The numbers that follow are not calculations or measurements: all are machine-learned estimates of what the specified method would give. Some random noise has been added.

For reference, the estimated HSE06 E<sub>bind</sub> for neutral pair from neutral constituents (> 0 is attractive) for a Cr–C defect pair (Cr<sub>i</sub>–C<sub>i</sub>) in zinc-blende AlAs is 3.2 eV.
Turning to the Cr<sub>i</sub>-Cl<sub>C</sub> associate in 3C-SiC, the estimated HSE06 binding energy (positive if they attract) (between neutral defects) amounts to about 1.2 eV.
Density functional theory with estimated HSE06 puts the pairing energy (isolated neutral defects minus neutral pair, positive if bound) for the 1NN complex of one carbon atom in place of a host Se atom with an added silver atom on top of the layer in 1L-WSe2 at 2.0 eV.
The estimated HSE06 data give the binding energy (positive if they attract) (between neutral defects) for a complex of a Cr substitutional on Ga and an interstitial Fe atom in zinc blende gallium(III) antimonide as 2.3 eV.
For Li_{i}-Si_{O} in α-quartz GeO2, we find the estimated HSE06 binding energy (positive if they attract) (between neutral defects) to be 2.45 eV.
System: Re replacing Hf paired with Mo replacing Hf in ferroelectric orthorhombic HfO2; functional: estimated HSE06; binding energy (positive if they attract) (between neutral defects): about 0.55 eV.
System: Cu on Zr's site next to W on Zr's site in ZrSiO4 (I41/amd); functional: estimated HSE06; pair binding energy (neutral pair from neutral constituents, energy cost of separating the pair): about 2.7 eV.
Based on estimated HSE06, the binding energy of the complex for neutral pair from neutral constituents (positive means attraction) for a Zr-on-Cu substitution adjacent to a Pt-on-Cu substitution (ZrCu–PtCu) in Cu2O (Pn-3m) is estimated at 1.9 eV.
Here the association energy for neutral defects (positive if bound) for the hafnium-nitrogen pair (Hf_i–N_i) in B3 AlAs is given by estimated HSE06 as 3.1 eV.
Within the estimated HSE06 approximation, the binding energy (positive if they attract) (between neutral defects) for the Ca_Si–Ca_Si complex in alpha-quartz silicon(IV) oxide (P3_221) takes the value about 3.2 eV.
For reference, the estimated HSE06 complex binding energy for neutral pair from neutral constituents (energy cost of separating the pair) for F on O's site next to N on O's site in rutile TiO2 (P42/mnm) is 2.30 eV.
The estimated HSE06 binding energy Eb (positive if bound) for neutral pair from neutral constituents for P on O's site next to Te on O's site in hexagonal La2O3 (P-3m1) is -0.2 eV.
Entry for Sᵢ-Se_O in zirconium silicate (I4₁/amd): estimated HSE06 binding energy (positive if they attract) (between neutral defects) = 0.9 eV.
The predicted binding energy (positive if they attract) (between neutral defects) for the Cd vacancy next to a vanadium atom occupying a Cd lattice site in cubic CdTe, using estimated HSE06, is 1.8 eV.
We consider H replacing Te paired with Cl replacing Te (HTe–ClTe) in cubic CdTe, for which the estimated HSE06 association energy (positive = bound) for neutral pair from neutral constituents is about 0.9 eV.
